These calculated values have been blurred a little, so none is exact.

Question: For the Ga(Ge)-Sb(Ge) associate in Ge (germanium), what is the pair binding energy (positive means attraction) for neutral pair from neutral constituents in approximate hybrid DFT (HSE06)? Answer: 1.19 eV.
If you need the pair binding energy (positive means attraction) for neutral pair from neutral constituents for the Al(Si)-Al(Si) associate in zircon-type ZrSiO4, approximate hybrid DFT (HSE06) gives 0.7 eV.
The approximate hybrid DFT (HSE06) data give the pair binding energy (positive means attraction) for neutral pair from neutral constituents for the B(Al)-Sc(Al) associate in AlN (aluminium nitride) as about 0.09 eV.
The approximate hybrid DFT (HSE06) value of the pair binding energy (positive means attraction) for neutral pair from neutral constituents for the La(Hf)-Ta(Hf) associate in polar orthorhombic hafnium(IV) oxide (Pca21, #29) is about 4.34 eV.
The entry for the Cl(S)-Re(Mo) associate in 2H-moly disulfide (P63/mmc, #194) (remark: the donor level of Re_Mo is probably too deep) records the approximate hybrid DFT (HSE06) pair binding energy (positive means attraction) for neutral pair from neutral constituents as 0.64 eV.
The approximate hybrid DFT (HSE06) value of the pair binding energy (positive means attraction) for neutral pair from neutral constituents for the Ge(C)-S(C) associate in diamond (carbon) is about -0.28 eV.
Method: approximate hybrid DFT (HSE06); property: pair binding energy (positive means attraction) for neutral pair from neutral constituents; structure: the F(O)-V(Mg) associate in MgO (magnesium monoxide); value: 6.4 eV.
Entry for the Ge(Ga)-Sn(Ga) associate in β-gallium sesquioxide (C2/m, #12): approximate hybrid DFT (HSE06) pair binding energy (positive means attraction) for neutral pair from neutral constituents = about -0.33 eV.
If you need the pair binding energy (positive means attraction) for neutral pair from neutral constituents for the Y(Al)-V(N) associate in AlN (aluminium nitride), approximate hybrid DFT (HSE06) gives about 1.49 eV.
Approximate hybrid DFT (HSE06) | the C(O)-C(O) associate in bixbyite diindium trioxide (remark: a level of C_O–C_O may be missing) | pair binding energy (positive means attraction) for neutral pair from neutral constituents | about 4.8 eV
The pair binding energy (positive means attraction) for neutral pair from neutral constituents obtained with approximate hybrid DFT (HSE06) for the H(i)-H(i) associate in α-aluminum(III) oxide (R-3c, #167) is 4.2 eV.
Checked the approximate hybrid DFT (HSE06) pair binding energy (positive means attraction) for neutral pair from neutral constituents for N on C's site next to N on C's site in 3C-SiC (F-43m) and got -0.4 eV.
If approximate hybrid DFT (HSE06) is used for the Cu(Ga)-V(As) associate in GaAs (gallium monoarsenide) (remark: v_As can rearrange into a lower defect), the resulting pair binding energy (positive means attraction) for neutral pair from neutral constituents is about 1.49 eV.
Estimated pair binding energy (positive means attraction) for neutral pair from neutral constituents for N on Te's site next to N on Te's site in ZnTe (F-43m) (remark: a lower state of N_Te–N_Te(-1) may be missing) (approximate hybrid DFT (HSE06)): about -0.2 eV.
The short answer is that the approximate hybrid DFT (HSE06) pair binding energy (positive means attraction) for neutral pair from neutral constituents for the Se(P)-Sn(In) associate in InP (indium monophosphide) is about -0.4 eV.
